Calculated results with some random noise added

At the approximate r²SCAN level, diffusion of the In_Ge-Vac_Ge complex in rutile GeO2 (q=-5) (remark: The guest and the vacancy have formal charges of one sign, so they may repel, and be kept together only by the definition) shows an E_mig along [1 -1 0] of 3.09 eV.
At the approximate HSE level, Ca migration by the interstitial mechanism in MgO (Fm-3m) (rock-salt, charge +2) (remark: r2SCAN's barrier changed by -0.37 eV from the smaller supercell to the larger, so it may not be converged in the cell's size; In r2SCAN a form with the displaced host atom further from the guest, or the host further rearranged, lies up to 0.2 eV below the lowest compact form) shows an Em (3D) of 2.23 eV.
At the approximate HSE level, interstitial C diffusion in garnet Y3Al5O12 (q=+4) shows an Em (3D) of 2.54 eV.
At the approximate r²SCAN level, diffusion of the Cu_Co-Vac_Co complex in hcp Co shows an Em (3D) of 0.8 eV.
According to approximate r²SCAN, diffusion of the Al_Si-Vac_Si complex in 3C-SiC (q=-2, unpaired electrons: 3) (remark: The lowest form has the vacancy as far from the guest as the definition allows, so they may repel, and be kept together only by the definition; If the spin changes on the way, to 1 unpaired electrons, the barrier in r2SCAN could be as low as 3.68 eV; If the spin changes on the way, to 1 unpaired electrons, the barrier in HSE06 could be as low as 3.61 eV) has an Em (3D) of 3.98 eV.
According to approximate HSE, interstitial Al diffusion in zinc-blende ZnS (q=+1) has an Em (3D) of 0.53 eV.
According to approximate r²SCAN, interstitial O diffusion in W has an Em (3D) of 0.65 eV.
According to approximate HSE, interstitial P diffusion in zinc oxide ZnO (q=+3) (remark: In r2SCAN a form with the displaced host atom further from the guest, or the host further rearranged, lies up to 0.3 eV below the lowest compact form; At the lowest form or the saddle a carrier is only weakly bound, and spreads over much of the supercell) has a barrier to migration along the (0 0 1) plane of 1.46 eV.
At the approximate HSE level, F migration by the vacancy mechanism in Ga2O3 (C2/m) (β-phase, on O's site, paired with a vacancy of O, charge +3) (remark: The guest and the vacancy have formal charges of one sign, so they may repel, and be kept together only by the definition) shows an E_mig along [0 1 0] of 1.26 eV.
According to approximate HSE, interstitial B diffusion in ordered ferroelectric Hf0.5Zr0.5O2 (q=-1) has an E_mig along [0 0 1] of 2.23 eV.
At the approximate r²SCAN level, interstitial Sb diffusion in cuprite Cu2O (q=+1) (remark: The lowest form's or the saddle's largest moves, in the smaller cell and then in HSE06, add up to over 0.8 Å, so HSE06's value is less sure; In HSE06, in the smaller cell, the end of a hop relaxed to below the form that HSE06's barrier counts from, so that barrier may be too low by about 0.2 eV) shows an Em (3D) of 0.48 eV.
At the approximate r²SCAN level, interstitial vanadium diffusion in hexagonal La2O3 (q=+5) (remark: The lowest form's or the saddle's largest moves, in the smaller cell and then in HSE06, add up to over 0.8 Å, so HSE06's value is less sure) shows a barrier to migration along the (0 0 1) plane of 1.55 eV.
According to approximate r²SCAN, Mn migration by the interstitial mechanism in Si2N2O (Cmc21) (orthorhombic, charge 0, unpaired electrons: 3) (remark: In HSE06 the form with 5 unpaired electrons is 0.12 eV lower, and its own barrier is 0.47 eV) has an E_mig along [0 0 1] of 1.36 eV.
According to approximate r²SCAN, diffusion of the P_N-Vac_N complex in β-Si3N4 (q=+1) (remark: At the highest saddle the closed shell isn't the lowest electronic state) has an E_mig along [0 0 1] of 4.86 eV.
According to approximate r²SCAN, diffusion of the Be_Cd-Vac_Cd complex in cadmium telluride CdTe (q=-2) (remark: The lowest form's or the saddle's largest moves, in the smaller cell and then in HSE06, add up to over 0.8 Å, so HSE06's value is less sure) has an Em (3D) of 1.96 eV.
At the approximate r²SCAN level, Ag migration by the interstitial mechanism in BeO (P63mc) (wurtzite, charge 0, unpaired electrons: 1) shows a barrier to migration along the (0 0 1) plane of 2.17 eV.
According to approximate HSE, interstitial Ta diffusion in rhombohedral LaAlO3 (q=+2, unpaired electrons: 1) has an Em (3D) of 1.66 eV.
At the approximate HSE level, diffusion of the La_Hf-Vac_Hf complex in polar orthorhombic HfO2 (q=-5) (remark: The r2SCAN search in 96 sites also met a path whose top is at only about 2.7 eV) shows a barrier to migration along the (0 1 0) plane of 3.06 eV.
At the approximate r²SCAN level, interstitial Au diffusion in orthorhombic YF3 (q=-1) shows an Em (3D) of 0.65 eV.
At the approximate HSE level, Fe migration by the interstitial mechanism in InGaZnO4 (P2/m) (ordered crystalline, charge +2, unpaired electrons: 4) shows an E_mig along [0 1 0] of 0.38 eV.
According to approximate r²SCAN, diffusion of the N_O-Vac_O complex in corundum Al2O3 (q=-1) (remark: At the highest saddle the closed shell isn't the lowest electronic state) has an Em (3D) of 4.92 eV.
According to approximate r²SCAN, diffusion of the Ta_Zr-Vac_Zr complex in rock-salt ZrN has an Em (3D) of 4.5 eV.
At the approximate r²SCAN level, diffusion of the In_Pt-Vac_Pt complex in Pt shows an Em (3D) of 1.03 eV.
According to approximate HSE, Cr migration by the interstitial mechanism in SnO (P4/nmm) (tetragonal, charge +1, unpaired electrons: 3) (remark: If the spin changes on the way, to 5 unpaired electrons, the barrier in r2SCAN could be as low as 1.24 eV; If the spin changes on the way, to 5 unpaired electrons, the barrier in HSE06 could be as low as 1.06 eV) has a barrier to migration along the (0 0 1) plane of 2.29 eV.
According to approximate r²SCAN, interstitial C diffusion in ordered zinc-blende Si0.5Ge0.5 (q=0) has an Em (3D) of 0.42 eV.
At the approximate r²SCAN level, P migration by the interstitial mechanism in ZrSiO4 (I41/amd) (zircon-type, charge -1) shows an E_mig along [0 0 1] of 1.14 eV.
At the approximate r²SCAN level, diffusion of the Ta_Ag-Vac_Ag complex in Ag (remark: The lowest form has the vacancy as far from the guest as the definition allows, so they may repel, and be kept together only by the definition) shows an Em (3D) of 1.1 eV.
At the approximate HSE level, Ru migration by the interstitial mechanism in InGaAs2 (P-4m2) (ordered zinc-blende, charge +1, unpaired electrons: 1) (remark: The search reached its limit of time before it had tried every likely hop, so a lower path is likelier than usual) shows a barrier to migration along the (0 0 1) plane of 0.6 eV.
At the approximate HSE level, interstitial Cl diffusion in zinc selenide ZnSe (q=+1) shows an Em (3D) of 1 eV.
At the approximate r²SCAN level, diffusion of the Zr_Ta-Vac_Ta complex in rock-salt TaC shows an Em (3D) of 5.37 eV.
At the approximate HSE level, Pd migration by the interstitial mechanism in Ge (Fd-3m) (diamond-cubic, charge 0) shows an Em (3D) of 0.05 eV.
According to approximate HSE, interstitial N diffusion in aluminum arsenide AlAs (q=0, unpaired electrons: 1) has an Em (3D) of 1.94 eV.